# Estimates from a network trained on simulations for materials that may not exist

MgBeF4 (space group No. 63) (at 300 K) was studied in ML-r²SCAN, where its lattice thermal conductivity κl in the absence of isotopic disorder equals 9.9 W/m-K.
Within ML-r2SCAN+rVV10, Ca8SnGe3Te16 (space group No. 12) is found to have an average LTC at room temperature excluding isotope scattering, from r2SCAN Boltzmann transport calculations of 0.71 W/m-K.
Within ML-r²SCAN, BaMg3TiN4 (space group No. 8) (at 300 K) is found to have a lattice thermal conductivity κl in the absence of isotopic disorder of 8.6 W/m-K.
Within ML-r²SCAN, cobalt orthogermanate (Co2GeO4) (space group No. 122) is found to have an average LTC at room temperature excluding isotope scattering, from r2SCAN Boltzmann transport calculations of 14.0 W/m-K.
Ge3Bi6ClO17 (space group No. 15) (at 300 K) was studied in ML-r²SCAN, where its lattice thermal conductivity κl in the absence of isotopic disorder equals 1.12 W/m-K.
ZnIn2SiP4 (space group No. 121) was studied in ML-r2SCAN+rVV10, where its average LTC at room temperature excluding isotope scattering, from r2SCAN Boltzmann transport calculations equals 25.8 W/m-K.
Within ML-r²SCAN, Cr2SbS4 (space group No. 12) (at 300 K) is found to have a lattice thermal conductivity κl in the absence of isotopic disorder of 4.2 W/m-K.
Gd4O5 (space group P2) was studied in ML-r²SCAN, where its average LTC at room temperature excluding isotope scattering, from r2SCAN Boltzmann transport calculations equals 7.1 W/m-K.
Within ML-r²SCAN, Sc2SnO2S3 (space group No. 62) (at 300 K) is found to have a lattice thermal conductivity κl in the absence of isotopic disorder of 4.0 W/m-K.
Within ML-r²SCAN, Lu3BSe6 (space group No. 36) is found to have an average LTC at room temperature excluding isotope scattering, from r2SCAN Boltzmann transport calculations of 1.81 W/m-K.
Within ML-r²SCAN, NaPr(SeO4)2 (space group P-1) (temperature: 300) is found to have an average LTC at room temperature excluding isotope scattering, from r2SCAN Boltzmann transport calculations of 1.17 W/m-K.
Within ML-r2SCAN+rVV10, SrCa7Sn32Te40 (space group R3) (temperature: 300) is found to have an average LTC at room temperature excluding isotope scattering, from r2SCAN Boltzmann transport calculations of 0.56 W/m-K.